TiZn3 in contact with CdZnTe2(001) by ML-r²SCAN -> γ_int 0.62 J/m^2